Estimates from a network trained on simulations:

scandium nickel gallium germanide (Sc4Ni2GaGe4) in #12 / ML-DFT-r2SCAN / plasma frequency: 2.41 eV
ordered In0.125Al0.875N in #8, neutral missing aluminum atom (v_Al), Al-rich limit / ML-DFT-r2SCAN / defect formation energy: 9.30 eV
Bi2WO7 in Fmm2 / ML-DFT-r2SCAN / energy of formation: -1.54 eV/atom
As4 K3 P2 Pa1 U2 in #12 / ML-r²SCAN+rVV10 / hole mass: 5.1 m_e
Sr2IrAuAl4 intermetallic in #38 / ML-DFT-r2SCAN / shear modulus: 37.6 GPa
ZnTe/Al0.0625Ga0.9375As0.125Sb0.875 on CdSe(001) / ML-HSE06 + spin-orbit coupling (remark: this method failed a lab check) / hole barrier from the first layer into the second: -0.69 eV
La2SbCuS5 in Pnma, (001) surface, from the bulk band edges / ML-DFT-r2SCAN / ionization energy: 5.15 eV
magnesium in titanium at 700 K / ML-DFT-r2SCAN / free energy of segregation to grain boundaries: -0.17 eV
Cs3CuCl5 in I422 / ML-r²SCAN+U+rVV10 / hole mass: 7.0 m_e
AgGaSn2Se6 in Cc / ML-HSEsol / static permittivity: 9.5
Zn3MoN4 in Pmn21, neutral Mo vacancy, Mo-rich / ML-DFT-r2SCAN / defect formation energy: 7.59 eV
strontium gallium vanadium oxide (Sr8GaV3O16) in #43 / ML-r²SCAN+U / hole mass: 10.3 m_e
magnesium sulfide–AlAs0.5Sb0.5 heterointerface, pseudomorphic on InP(001) / ML-HSE06 + spin-orbit coupling (remark: this method failed a lab check) / hole barrier from the first layer into the second: -2.33 eV
Co2Pd3Zn4 intermetallic in #139 / ML-DFT-r2SCAN / bulk modulus: 156 GPa
As4 Gd4 O11 S1 in #7 / ML-r²SCAN+D4 (remark: without LO-TO splitting) / top optical phonon: 789 cm-1
Ge2 O6 Si1 in #15, boron substitutional on germanium (B_Ge) / ML-DD-RSH-CAM (remark: further charges may be stable) / transition level above valence band (0/-1): 3.89 eV
Ge4 N4 Sn1 in #62 / ML-DFT-r2SCAN / mean electron mass: 0.50 m_e
Si7H8ClN in P212121 / ML-r²SCAN+rVV10 / mean electron mass: 1.57 m_e
lanthanum monosilicide/zinc oxide (000-1) Schottky contact / ML-r²SCAN with HSE06 band edges (remark: this method failed a lab check) / electron barrier: -0.07 eV
As2 Os3 S4 in #4, zirconium substitutional on arsenic (Zr_As) / ML-DFT-HSE06 (remark: further charges may be stable) / transition level above valence band (+1/0): 0.57 eV
Ni2AlGe in Pmmn / ML-DFT-r2SCAN / shear modulus: 67 GPa
Au3Al on an amorphous silica substrate / ML-DFT-r2SCAN (remark: a learned potential made the glass; this method failed a lab check) / effective work function: 4.40 eV
BL Li2WSe4 / ML-r²SCAN+rVV10 (remark: this method failed a lab check) / work of separation: 0.205 J/m²
crystalline Cr3Be on an amorphous alumina substrate, with 7 O/nm² at the interface / ML-DFT-r2SCAN (remark: a learned potential made the glass; this method failed a lab check) / effective work function: 5.03 eV
α-chromium metal, dilute solid solution of nickel / ML-DFT-r2SCAN / heat of solution from its element: 0.53 eV
YZr3Si3Hg4Ge in P2/m, (10-2) surface / ML-DFT-r2SCAN / work function: 4.21 eV
Hf2Cu on Ge(111) / ML-DFT-r2SCAN / interface energy: -0.28 J/m²
ordered Ga0.5In0.5PO4 in #119 / ML-DFT-r2SCAN / electronic permittivity: 3.26
In0.75Ga0.25As0.0625P0.9375–InAs0.5P0.5 heterointerface, pseudomorphic on Ge(001) / ML-HSE06 + spin-orbit coupling (remark: this method failed a lab check) / electron barrier from the first layer into the second: -0.28 eV
CsLuZn2Sb2 in P63/mmc, (0001) surface / ML-DFT-r2SCAN / work function: 1.42 eV
film of magnesium bromide (0001) on lead(II) oxide (100) / ML-r²SCAN+rVV10 (remark: this method failed a lab check) / work of separation: 0.22 J/m²
terbium/c-BN(110) Schottky contact / ML-DFT-r2SCAN / interface energy: 1.08 J/m²